Sr0.5Pb0.5Hf0.5Sn0.5O3/BiSc0.5Lu0.5O3 on KTaO3(001) by an ML model of a dielectric-dependent hybrid + spin-orbit coupling (remark: this method failed a lab check) => valence band lineup (Sr<sub>0.5</sub>Pb<sub>0.5</sub>Hf<sub>0.5</sub>Sn<sub>0.5</sub>O<sub>3</sub> measured from BiSc<sub>0.5</sub>Lu<sub>0.5</sub>O<sub>3</sub>) -0.39 eV
CuZnGaS3 (P21), carriers: holes by ML-HSE06 with spin-orbit coupling where it matters, averaged at 300 K, over all directions => HSE06 mean hole effective mass m<sub>h</sub>* 1.07 m₀